* junction between GaSb and Ge, (110) orientation, at the in-plane lattice constant of GaSb: ML-HSE06 + SOC (remark: this method failed a lab check) CBM of the second layer relative to the first layer -1.00 eV
* junction between In0.1875Ga0.8125As and InAs0.25P0.75, (001) orientation, at the in-plane lattice constant of GaAs0.5P0.5: ML-HSE06 + SOC (remark: this method failed a lab check) CBM of the second layer relative to the first layer -0.17 eV
* junction between In0.9375Ga0.0625As and InAs0.8125P0.1875, (001) orientation, at the in-plane lattice constant of InP: ML-HSE06 + SOC (remark: this method failed a lab check) CBM of the second layer relative to the first layer 0.09 eV
* junction between Ge and Al0.625Ga0.375As0.5625Sb0.4375, (110) orientation, at the in-plane lattice constant of Ge: ML-HSE06 + SOC (remark: this method failed a lab check) CBM of the second layer relative to the first layer -0.03 eV